Approximate values from a learned model for real and hypothetical materials.

[ML-r2SCAN meta-GGA] Sb2TiPd5 [Pbam]: absorptive part of the interband relative permittivity at 5 eV = 7.73
[ML-r2SCAN+rVV10] Ho2Gd2CaBaSe8 [P-1]: longitudinal sound velocity = 3.75 km s⁻¹
[ML-r2SCAN+rVV10 and r2SCAN] NbTl3S4 [I-43m]: m* (hole polaron) = 1.76 m0
[ML-r2SCAN meta-GGA] Ca2Sb2O7 [C2/m], (001) surface: occupied surface-state level above the bulk VBM = 0.84 eV